Values estimated by a neural network.

Calculations on the (110) surface of La2MnIr3As4 (space group Imm2) with ML-RPBE yield a RPBE-calculated hydrogen adsorption energy ΔE_H* of -0.5 eV.
Calculations on a MgPt5Cu(112) slab (space group P4/mmm, no. 123) with ML-DFT (r2SCAN) yield an oxygen adsorption energy calculated with the r²SCAN functional of 0.7 eV.
With an ML model of the study of adsorption in HSE06 (starting from r2SCAN+rVV10's structures), we obtain for an Y4B3C4(30-2) slab (space group P-1, no. 2) a hybrid-DFT (HSE06) adsorption energy for *H of -0.9 eV.
With ML-DFT (r2SCAN), we obtain for a Zr12Au4C9Bi6(0001) slab (space group P31m, no. 157) a hydrogen adsorption energy calculated with the r²SCAN functional of 0.4 eV.
Calculations on the (0001) surface of ScNi2Ge (space group P63/mmc) with an ML model of the study of adsorption in HSE06 (starting from r2SCAN's structures) yield a hybrid-DFT (HSE06) adsorption energy for *O of -2.4 eV.
With an ML model of the study of adsorption in HSE06 (starting from r2SCAN's structures), we obtain for a Ca3GdAlGa6O15(10-10) slab (space group P6_3/mmc, no. 194) a hybrid-DFT (HSE06) adsorption energy for *F of 0.4 eV.
With ML-DFT (r2SCAN), we obtain for a Cu15GeGa4(111) slab (space group P4/mmm, no. 123) a ΔE_ads(CO) at the r²SCAN level of -0.8 eV.
Calculations on a Ga8Nb7PO32(001) slab (space group Cm, no. 8) with ML-RPBE yield a RPBE-calculated oxygen adsorption energy ΔE_O* of 3.3 eV.
With an ML model of the study of adsorption in HSE06+D4 (starting from r2SCAN+rVV10's structures), we obtain for a Sc5Sn2Si2(012) slab (space group Cmce, no. 64) an O adsorption energy (HSE06+D4) of -2.9 eV.
With an ML model of the study of adsorption in HSE06 (starting from r2SCAN's structures), we obtain for a W4MnB4(100) slab (space group Immm, no. 71) a HSE06 adsorption energy of CO of -2.3 eV.
With ML-RPBE, we obtain for a HfCu2P2(0001) slab (space group P-3m1, no. 164) a RPBE-calculated hydrogen adsorption energy ΔE_H* of 0.7 eV.
Calculations on a VCo2Pd(0001) slab (space group R-3m, no. 166) with ML-RPBE yield a RPBE-calculated carbon adsorption energy ΔE_C* of 2.8 eV.
With ML-RPBE, we obtain for a Sc3S4(110) slab (space group Cmmm, no. 65) a RPBE-calculated oxygen adsorption energy ΔE_O* of -0.5 eV.
With an ML model of the study of adsorption in HSE06+D4 (starting from r2SCAN's structures), we obtain for the (0001) surface of ClMnSi (space group P3m1) an O adsorption energy (HSE06+D4) of 1.4 eV.
Calculations on the (0001) surface of CoCr3 (space group P63/mmc) with ML-RPBE yield a RPBE-calculated hydrogen adsorption energy ΔE_H* of -0.7 eV.
Calculations on a Sc2ZnGa8(113) slab (space group P4/mmm, no. 123) with ML-DFT (r2SCAN) yield a sulfur adsorption energy calculated with the r²SCAN functional of -1.6 eV.
With ML-RPBE, we obtain for an InY6Se8(0001) slab (space group R-3, no. 148) a RPBE-calculated hydrogen adsorption energy ΔE_H* of 0.1 eV.
With an ML model of the study of adsorption in HSE06 (starting from r2SCAN+rVV10's structures), we obtain for the (101) surface of LaNiSi (space group I41md) a hybrid-DFT (HSE06) adsorption energy for *H of -0.9 eV.
Calculations on a LaAl2As2(100) slab (space group I4/mmm, no. 139) with ML-RPBE yield a RPBE-calculated hydrogen adsorption energy ΔE_H* of -0.3 eV.
With an ML model of the study of adsorption in HSE06+D4 (starting from r2SCAN's structures), we obtain for an AcIrIn(101) slab (space group Pnma, no. 62) an E_ads of OH (HSE06+D4) of -1.5 eV.
Calculations on a Bi15B7Se28S(0001) slab (space group R-3m, no. 166) with ML-RPBE yield a DFT-RPBE CO adsorption energy of 0.0 eV.
With ML-RPBE, we obtain for a K2LaIO6(111) slab (space group Fm-3m, no. 225) a DFT-RPBE CO adsorption energy of -0.9 eV.
With ML-BEEF-vdW, on RPBE's structures, we obtain for a Fe2Ni2BPRh2(110) slab (space group Fm-3m, no. 225) a BEEF-vdW sulfur adsorption energy E_ads of -1.9 eV.
Calculations on a Ni3GeS4(11-1) slab (space group C2, no. 5) with an ML model of the study of adsorption in HSE06 (starting from r2SCAN+rVV10's structures) yield a hybrid-DFT (HSE06) adsorption energy for *S of 0.4 eV.